Estimates, from a fitted model

Columns: ML-estimated thermal conductivity λ [W/(m K)]; ML-estimated volume per atom [Å^3]; ML-estimated enthalpy of formation [eV/atom]; ML-estimated characteristic Debye temperature [K]
FeSnNb, 8.0 17.98 -0.15 350
Sn<sub>2</sub>Al<sub>2</sub>S<sub>5</sub>, 1.22 23.3 -0.92 260
NiScAs (F-43m, cubic), 7.0 15.94 -1.08 450
Tl<sub>5</sub>CsSe<sub>3</sub>, 0.351 33.0 -0.53 100
Eu<sub>2</sub>NaH<sub>3</sub>O, 2.81 15.07 -1.26 310
CrSrS<sub>2</sub>, 2.11 22.1 -1.58 290
Sn<sub>1.03</sub>Te<sub>0.4</sub>S<sub>0.6</sub>, 0.67 27.4 -0.42 190
BeGeP<sub>2</sub>, 56 17.40 -0.36 550
Sr<sub>2</sub>H<sub>3</sub>Br<sub>3</sub>N<sub>6</sub>O<sub>7</sub>, 1.21 15.18 -0.83 230
Hf<sub>2</sub>MnS<sub>6</sub>, 5.0 21.3 -1.46 240
Tl<sub>5</sub>Te<sub>4</sub>N<sub>2</sub>Br<sub>9</sub>, 0.366 31.4 -0.41 110
Zr0.58Ge0.42NiSb, 12.5 18.04 -0.59 320
InAgI4, 0.414 39.6 -0.53 100
Nd<sub>0.8</sub>Yb<sub>1.2</sub>Si<sub>2</sub>O<sub>7</sub>, 3.51 12.75 -3.52 460
SmCd2Sb2, 1.94 28.6 -0.56 200
MnMoH2O5, 1.74 11.78 -1.71 320
Cd0.02Ga0.98, 44.9 19.30 -0.04 290
BeAl<sub>1.95</sub>Cr<sub>0.05</sub>O<sub>4</sub>, 23.8 8.25 -3.39 1000
NiFPbBS<sub>3</sub>, 1.45 18.17 -0.93 230
Mg<sub>2</sub>O, 59 12.89 -1.95 620
PNO<sub>2</sub>F<sub>6</sub> (Cmmm, orthorhombic), 1.31 12.89 -1.92 240
Y<sub>0.2</sub>Yb<sub>0.8</sub>Cu<sub>5.9</sub>, 65 14.33 -0.14 300
Al<sub>3</sub>NdO<sub>6</sub>, 4.52 10.74 -3.59 650
Cd<sub>0.2</sub>In<sub>1.2</sub>Ga<sub>1.2</sub>Ag<sub>0.4</sub>Te<sub>4</sub>, 0.90 32.3 -0.40 180
BiCuSBr<sub>2</sub>, 0.73 24.7 -0.55 170
BeAl<sub>1.98</sub>Cr<sub>0.02</sub>O<sub>4</sub>, 28.6 8.17 -3.42 1000
Hf<sub>2</sub>O<sub>3</sub>Se, 5.1 13.95 -3.30 370
PrY1.8La1.2S6, 1.34 24.0 -2.40 290
InCsC<sub>4</sub>O<sub>8</sub>, 1.81 13.97 -1.55 290
Co<sub>4</sub>C<sub>3</sub>, 10.1 8.74 0.14 540
Ag12Sb4S13, 0.322 22.1 -0.21 130
Co<sub>3</sub>Rb<sub>2</sub>Se<sub>4</sub>, 1.50 25.0 -0.72 180